C₂₂H₂₀Ag₂F₆N₄O₆S₂ in P-1 by ML-r²SCAN+rVV10 → shear modulus 5.9 GPa